Formula	Symmetry	Case	Functional	Remark	Acceptor ionization energy (0/-1) [eV]
diopside-type MgCaGe$_2$O$_6$	-	substitutional lithium impurity at the magnesium site (Li$_{Mg}$)	ML-DD-RSH-CAM	further charges may be stable	2.6
WYN$_3$	C2/c, #15	substitutional antimony impurity at the tungsten site (Sb$_{W}$)	ML-r²SCAN with HSE06 band edges	further charges may be stable	1.4
Mg2TeS	I-42d	Ni on Te's site	ML-r²SCAN+rVV10 with HSE06 band edges	further charges may be stable	2.2
NiZn3S4	P-43m	Zn on S's site	ML-HSE	further charges may be stable	1.9
tristrontium tellurate	R-3, #148	vacancy on the strontium sublattice (V$_{Sr}$)	ML-HSE	further charges may be stable	1.2
SnRbCsSe$_3$	C2/m, #12	substitutional calcium impurity at the rubidium site (Ca$_{Rb}$)	ML-r²SCAN+rVV10 with HSE06 band edges	further charges may be stable	2.2
enargite-type copper(I) tetrathiophosphate	-	substitutional vanadium impurity at the copper site	ML-r²SCAN with HSE06 band edges	further charges may be stable	1.7
AgGeSbSe3	Pnma	Ge vacancy	ML-r²SCAN+rVV10 with HSE06 band edges	further charges may be stable	0.0
Sb2Se3	C2/m	Sn on Sb's site	ML-DD-RSH-CAM	further charges may be stable	0.2
magnesium hydroxide bromide	P6$_3$mc, #186	substitutional lithium impurity at the magnesium site (Li$_{Mg}$)	ML-r²SCAN+rVV10 with HSE06 band edges	further charges may be stable	1.5
AuAsO$_4$	C2/c, #15	substitutional carbon impurity at the arsenic site (C$_{As}$)	ML-r²SCAN with HSE06 band edges	further charges may be stable	1.7
Nb$_2$Se$_9$	P-1, #2	hydrogen in an interstitial position (H$_{i}$)	ML-r²SCAN+rVV10 with HSE06 band edges	further charges may be stable	0.6
BeCd$_3$Te$_4$	P-43m, #215	substitutional calcium impurity at the cadmium site (Ca$_{Cd}$)	ML-HSE	further charges may be stable	2.3
silicon(IV) oxide	C2/m, #12	silicon self-interstitial (Si$_{i}$)	ML-HSE	further charges may be stable	5.8
Fe$_2$SrGe$_2$O$_8$	P2$_1$/c, #14	iron on the germanium site (Fe$_{Ge}$)	ML-DD-RSH-CAM	further charges may be stable	3.1
K3NbSe4	Pnma	Te on Se's site	ML-HSE	further charges may be stable	2.7